Rough figures, taken from calculations and perturbed at random.

Within approximate dielectric-dependent hybrid+SOC, the valence-band offset (BaHf0.5Ti0.5O3 minus Ba0.5Sr0.5Zr0.5Sn0.5O3) for the BaHfxTi1−xO3 (x = 0.5)/Ba0.5Sr0.5Zr0.5Sn0.5O3 heterojunction (substrate: BaHf0.5Ti0.5O3(001)) comes to about 0.4 eV.
At the approximate r²SCAN level, the migration barrier for 3D percolation for B(i) diffusion in rock-salt tantalum(IV) carbide (Fm-3m) is 1.07 eV.
At the approximate HSE06 level, the energy barrier for migration within the (0 0 1) plane for Cu(i) diffusion in bulk 2H-tungsten(IV) selenide (P63/mmc, charge state +1) is 0.60 eV.
Note that the approximate r²SCAN grain boundary segregation free energy for beryllium in aluminum at 700 K is -0.48 eV.
In this work, the valence-band offset (MoSi2N4 minus SbI3) for a vertical SbI3/MoSi2N4 heterostructure of monolayers (remark: this method failed a lab check: barrier for holes) at the approximate r2SCAN+rVV10 with HSE06 band edges level is about 0.41 eV.
Based on approximate HSE06+SOC, the valence-band offset (In0.125Al0.25Ga0.625Sb minus In0.4375Al0.4375Ga0.125As0.375Sb0.625) for the In0.125Al0.25Ga0.625Sb/In0.4375Al0.4375Ga0.125As0.375Sb0.625 heterojunction (substrate: InAs(110)) is estimated at about 0.33 eV.
Going by approximate HSE06, the energy barrier for migration within the (0 0 1) plane for Ni migration by the interstitial mechanism in BN (P63/mmc, hexagonal, charge 0) should be 0.03 eV.
What does approximate HSE06 give for the pairing energy for Fermi level at the host's own trapped hole's level (isolated defects minus complex) of Si on Hf's site next to a vacancy of Zr in HfZrO4 (Pc, an ordered alloy) (remark: Si_Hf–v_Zr(0) can rearrange into a lower defect; the host may rearrange around Si_Hf–v_Zr(0); Si_Hf–v_Zr can rearrange into a lower defect; v_Zr(0) can rearrange into a lower defect; the host may rearrange around v_Zr(0); v_Zr can rearrange into a lower defect)? about 0.0 eV.
[approximate HSE06] The E_CBM - E(+/2+) for B on Si's site next to N on O's site in Si2N2O (Cmc21) is about 5.82 eV.
